Surrogate-model predictions

ML-predicted r²SCAN+rVV10 run on tetragonal Zr3GeO8(001)/cubic SrF2(111) interface finished: separation work = 1.13 J/m^2
ML-predicted r²SCAN+rVV10 run on interface between Sr(001) and BN(0001) (layered boron nitride type) (remark: this method failed its lab check) finished: ideal work of separation (W_sep) = 0.26 J/m^2
ML-predicted r²SCAN+rVV10 run on Cmcm CaAg(111) on I4/mcm Cr5B3(112) finished: separation work = 2.55 J/m^2
ML-predicted r²SCAN+rVV10 run on λ-LaBO3(100)/hexagonal ZnO(10-10) interface finished: separation work = 1.08 J/m^2
ML-predicted r²SCAN+rVV10 run on trigonal ZrTe2(0001)/rhombohedral RbYS2(0001) interface (remark: this method failed a lab check: work of separation) finished: separation work = 0.33 J/m^2
ML-predicted r²SCAN+rVV10 run on P6422 TaSi2(0001) on Pm-3m LaCd(111) finished: separation work = 2.49 J/m^2
ML-predicted r²SCAN+rVV10 run on P6/mmm LaZn5(10-10) on I4/mmm NbPd3(001) finished: separation work = 3.45 J/m^2
ML-predicted r²SCAN+rVV10 run on Pm-3m RbMnF3(100) on Fm-3m AgBr(110) finished: separation work = 0.46 J/m^2
ML-predicted r²SCAN+rVV10 run on Pm-3m Sc3InN(100) on I4/mmm Ba4As2O(001) (remark: this method failed a lab check: work of separation) finished: separation work = 1.1 J/m^2
ML-predicted r²SCAN+rVV10 run on orthorhombic YGe3(010)/monoclinic Pt3Si(11-1) interface finished: separation work = 3.17 J/m^2
ML-predicted r²SCAN+rVV10 run on Pnma PtSi(011) on Fm-3m Ir(100) finished: separation work = 4.39 J/m^2
ML-predicted r²SCAN+rVV10 run on hexagonal TaB2(10-11)/cubic RhSi(100) interface finished: separation work = 2.82 J/m^2
ML-predicted r²SCAN+rVV10 run on rhombohedral Ni3C(11-23)/cubic Ar(110) interface (remark: this method failed a lab check: work of separation) finished: separation work = 0.2 J/m^2
ML-predicted r²SCAN+rVV10 run on rhombohedral RbLaO2(10-14)/tetragonal Ca4Sb2O(001) interface finished: separation work = 0.59 J/m^2
ML-predicted r²SCAN+rVV10 run on trigonal Sb2Te(0001)/rhombohedral CaCN2(01-12) interface (remark: this method failed a lab check: work of separation) finished: separation work = 0.29 J/m^2
ML-predicted r²SCAN+rVV10 run on α-Al(110)/cubic MgTe2(110) interface (remark: this method failed a lab check: work of separation) finished: separation work = 1.09 J/m^2
ML-predicted r²SCAN+rVV10 run on cubic ZnGa2O4(100)/half-Heusler TaRuSb(100) interface finished: separation work = 2.56 J/m^2
ML-predicted r²SCAN+rVV10 run on cubic HfN(100)/cubic Nb3Pt(100) interface finished: separation work = 3.28 J/m^2
ML-predicted r²SCAN+rVV10 run on α-V3S(110)/WC-type MoP(10-10) interface finished: separation work = 3.58 J/m^2
ML-predicted r²SCAN+rVV10 run on hexagonal Mo2GaC(0001)/tetragonal CuInS2(101) interface (remark: this method failed a lab check: work of separation) finished: separation work = 2.88 J/m^2
ML-predicted r²SCAN+rVV10 run on trigonal ZrTe2(0001)/cubic LaPd3(100) interface finished: separation work = 1.32 J/m^2
ML-predicted r²SCAN+rVV10 run on P63/mmc Hf2S(0001) on P63/mmc Tm(0001) finished: separation work = 3.39 J/m^2
ML-predicted r²SCAN+rVV10 run on tetragonal W5Si3(110)/hexagonal Ru(10-10) interface finished: separation work = 5.38 J/m^2
ML-predicted r²SCAN+rVV10 run on rock-salt PaN(100)/A15 Nb3Au(100) interface finished: separation work = 2.75 J/m^2
ML-predicted r²SCAN+rVV10 run on Fm-3m Co2MnSi(110) on I41/amd Sn(101) finished: separation work = 2.38 J/m^2
ML-predicted r²SCAN+rVV10 run on interface between Co(0001) and rhombohedral MoB2-structured MoB2(01−12) (remark: this method has passed no lab check, and failed one on pairs that react) finished: ideal work of separation (W_sep) = 3.74 J/m^2
ML-predicted r²SCAN+rVV10 run on fcc Pt(110)/orthorhombic YF3(010) interface (remark: this method failed a lab check: work of separation) finished: separation work = 0.46 J/m^2
ML-predicted r²SCAN+rVV10 run on tetragonal MnAl(001)/cubic BN(110) interface (remark: this method failed a lab check: work of separation) finished: separation work = 2.19 J/m^2
ML-predicted r²SCAN+rVV10 run on MAX-phase Zr2InN(0001)/tetragonal WSi2(101) interface finished: separation work = 4.22 J/m^2
ML-predicted r²SCAN+rVV10 run on Pnnm PtGe2(101) on P6/mmm NbAu2(10-10) finished: separation work = 3.41 J/m^2
ML-predicted r²SCAN+rVV10 run on palmierite-type Ba3P2O8(0001)/rhombohedral MgB9N(0001) interface finished: separation work = 0.78 J/m^2
ML-predicted r²SCAN+rVV10 run on pyroxene-type BiGaO3(001)/tetragonal K2MgH4(001) interface finished: separation work = 0.42 J/m^2